ML estimates for known or invented materials:

Formula; Symmetry; System; Method; Remark; Result
Pb2ScSbO6; R3; -; ML-hybrid DFT (HSE06); -; estimated band gap 4.08 eV
MgHgAs8; P21; temperature: 300; ML-DFT (r2SCAN); -; isotope-pure κ_ph at T = 300 K, averaged over directions (BTE, r2SCAN) 0.61 W m⁻¹ K⁻¹
Sr10(AsO4)6S; P-3; -; ML-DFT (r2SCAN); -; m_e* 0.50 m_e
MgCu2Ge; Cmcm; -; ML-DFT (r2SCAN); -; elastic shear modulus 38.5 GPa
monolayer BiOBr on VS2; -; -; ML-r²SCAN+rVV10; -; work per unit area to rigidly separate the interface 0.25 J/m^2
Al2VB6; I4cm; -; ML-DFT (r2SCAN); -; elastic shear modulus 156 GPa
Co2MgAl; Fm-3m; -; ML-DFT (r2SCAN); without LO-TO splitting; top zone-centre optical mode 387 cm-1
amorphous Hf78Al9Sr8Mn5 oxide; -; -; ML-r²SCAN+rVV10; a learned potential made the glass; mass density ρ_m 8.33 g/cm^3
Cs2HgSbBr6; P3; -; ML-hybrid DFT (HSE06); -; estimated band gap 0.73 eV
amorphous SiO2/HfO2 with an oxide layer of 75% Ba and 25% Te; -; -; ML-DFT (r2SCAN); "a learned potential made the glass; this method failed a lab check; the HfO2 is largely crystalline"; ΔV_th -1.191 V
Al2O3/largely disordered Y3Mo interface, with 4.5 O/nm² at the interface; -; -; ML-DFT (r2SCAN); a learned potential made the glass; unrelaxed W_ad 3.56 J/m^2
MnBO3; C2/c; neutral vacant B site, B-rich; ML-r²SCAN+U; -; formation energy E_f 8.40 eV